Values estimated by a neural network for possibly hypothetical materials (not calculations):

ML-DFT (r2SCAN) run on CuMnSnZr (space group Pmmm, orthorhombic) finished: dip position in the reflection spectrum = 502 nm
ML-r2SCAN+rVV10 run on La3Y21Sc8O8 (space group P-3m1) finished: dip position in the reflection spectrum = 542 nm
ML-DFT (r2SCAN) run on GaHfLi2 (space group I4/mmm, tetragonal) finished: dip position in the reflection spectrum = 518 nm
ML-DFT (r2SCAN) run on Bi2NiSc6 (space group P-62m, hexagonal) finished: dip position in the reflection spectrum = 537 nm
ML-DFT (r2SCAN) run on FeAgZnGe2 (space group I-4m2) finished: dip position in the reflection spectrum = 544 nm
ML-DFT (r2SCAN) run on NbSn13 (space group C2/m) finished: dip position in the reflection spectrum = 541 nm
ML-DFT (r2SCAN) run on Al2Ba3Ga2 (space group C2/m, monoclinic) finished: dip position in the reflection spectrum = 531 nm
ML-DFT (r2SCAN) run on Al6Mn2Pt2Rh3 (space group R-3m, rhombohedral) finished: dip position in the reflection spectrum = 486 nm
ML-DFT (r2SCAN) run on IrRu2W (space group Amm2, orthorhombic) finished: dip position in the reflection spectrum = 674 nm
ML-DFT (r2SCAN) run on As2Ni5Y (space group C222, orthorhombic) finished: dip position in the reflection spectrum = 437 nm
ML-DFT (r2SCAN) run on ordered Mg0.5Cd0.5Zr (space group P6222, hexagonal) finished: dip position in the reflection spectrum = 506 nm
ML-DFT (r2SCAN) run on Ca2Mg5P3In2 (space group I4/mmm) finished: dip position in the reflection spectrum = 539 nm
ML-DFT (r2SCAN) run on AgGa8Ir6Ni4Pd (space group P-4m2, tetragonal) finished: dip position in the reflection spectrum = 459 nm
ML-DFT (r2SCAN) run on OV5Zr4 (space group Immm, orthorhombic) finished: dip position in the reflection spectrum = 499 nm
ML-DFT (r2SCAN) run on Ba2Cu3Ge (space group Pmm2, orthorhombic) finished: dip position in the reflection spectrum = 448 nm
ML-DFT (r2SCAN) run on SrY2Zn2 (space group Cmcm) finished: dip position in the reflection spectrum = 560 nm
ML-DFT (r2SCAN) run on NiP2W (space group P63/mmc, hexagonal) finished: dip position in the reflection spectrum = 584 nm
ML-DFT (r2SCAN) run on Mg2Pt4YZn (space group R-3m, rhombohedral) finished: dip position in the reflection spectrum = 447 nm
ML-DFT (r2SCAN) run on Mo2V2W3 (space group C2/m, monoclinic) finished: dip position in the reflection spectrum = 419 nm
ML-DFT (r2SCAN) run on Ir2Pt5Rh12W10 (space group P63/mmc) finished: dip position in the reflection spectrum = 536 nm
ML-DFT (r2SCAN) run on BaCaHgPd (space group F-43m, cubic) finished: dip position in the reflection spectrum = 564 nm
ML-DFT (r2SCAN) run on O8Pb6Tl (space group Fm-3m, cubic) finished: dip position in the reflection spectrum = 548 nm
ML-DFT (r2SCAN) run on Sc2CuGa (space group R3) finished: dip position in the reflection spectrum = 418 nm
ML-DFT (r2SCAN) run on Ca2Mg3Pt2 (space group C2/m, monoclinic) finished: dip position in the reflection spectrum = 420 nm
ML-DFT (r2SCAN) run on Ag3BaSn9Y2 (space group C2/m, monoclinic) finished: dip position in the reflection spectrum = 492 nm
ML-DFT (r2SCAN) run on SrLa6CoSnRh2 (space group Pmma) finished: dip position in the reflection spectrum = 473 nm
ML-DFT (r2SCAN) run on Y3Mg10Mn4Ge3 (space group I4cm) finished: dip position in the reflection spectrum = 502 nm
ML-DFT (r2SCAN) run on CO2Sc2Ta (space group P63/mmc, hexagonal) finished: dip position in the reflection spectrum = 440 nm
ML-DFT (r2SCAN) run on Sc4PNS2 (space group P2/m) finished: dip position in the reflection spectrum = 615 nm
ML-r2SCAN+rVV10 run on In2Si3TeZr2 (space group Cmcm, orthorhombic) finished: dip position in the reflection spectrum = 557 nm
ML-DFT (r2SCAN) run on La2AgZr3Ge4 (space group P-4m2) finished: dip position in the reflection spectrum = 551 nm
ML-DFT (r2SCAN) run on Al4AuRh5 (space group Pma2, orthorhombic) finished: dip position in the reflection spectrum = 558 nm